Task: estimate the ML-r2SCAN result for Ba2ZnP2 in Cmc2_1, #36.
Answer: magnetization M 0.000 μB/atom

Q: What does ML-r2SCAN shifted to the HSE06 gap give for Ac2PH2Cl in P-3m1, #164?
A: The birefringence Δn at long wavelengths is 0.049.